compound & space group & case & method & remark & result \\
\hline
PbCo gate electrode on amorphous HfO$_2$ & - & - & ML-r²SCAN & a learned potential made the glass; this method failed a lab check & effective work function 4.21 eV \\
HfTi2Hg & P4/nmm & (101) surface & ML-r²SCAN & - & surface energy 1.78 J/m² \\
cubic Ge(111)/orthorhombic Ba$_3$P$_4$(010) heterojunction & - & - & ML-r2SCAN+rVV10 with HSE06 band edges & - & valence offset (film less substrate) 0.50 eV \\
Hg$_{0.0625}$Zn$_{0.9375}$S$_{0.6875}$Se$_{0.3125}$/Al$_{0.25}$Ga$_{0.75}$P$_{0.6875}$Sb$_{0.3125}$ heterostructure, strained to Ge (110) & - & - & ML-HSE06 + spin-orbit coupling & this method failed a lab check & electron barrier from the first layer into the second 0.38 eV \\
Ni$_2$P$_2$Se$_6$ & No. 148 & - & ML-r2SCAN and r2SCAN+rVV10 & - & static permittivity 11.0 \\
interface between Pt(001) and LaInO$_3$(100) (orthorhombic perovskite structure) & - & - & ML-r2SCAN+rVV10 with HSE06 band edges & - & electron barrier 2.04 eV \\
In$_{0.4375}$Al$_{0.5625}$As$_{0.25}$P$_{0.75}$/Si$_{1-x}$Ge$_x$ (x = 0.0625) heterostructure, strained to GaAs (001) & - & - & ML-HSE06 + spin-orbit coupling & this method failed a lab check & electron barrier from the first layer into the second -0.65 eV \\
interface between CuZn(110) and LaOCl(001) (matlockite structure) & - & - & ML-r2SCAN+rVV10 with HSE06 band edges & - & electron barrier 2.13 eV \\